compound  space group  functional  result
trigonal Rb2LiAlF6  P-3m1  ML-r2SCAN  bulk modulus 35 GPa
orthorhombic Ag2TeSe4  Pbam  ML-r2SCAN+rVV10  ε″ (interband, 3 eV) 10.3
tetragonal RhPt5Au  P4/mmm  ML-r2SCAN  resistivity scaling figure of merit ρλ for the best axis 6.32 ×10⁻¹⁶ Ω m²
triclinic HfMg4Mn2TeO12  P-1  ML-r2SCAN+U  E 222 GPa